Estimates, from a fitted model

# ML-estimated volume per atom [Å³/atom]; ML-estimated Debye temperature [K]
Ca2TaMoN6: 14.15 400
Na7Ga3O8: 13.54 430
CsYb2F7: 16.44 260
Ti2PNi: 13.78 500
K2MnI6: 39.3 110
CaSbF6: 17.92 220
Pr2Cd: 30.4 170
CoH4CAsO4: 10.49 320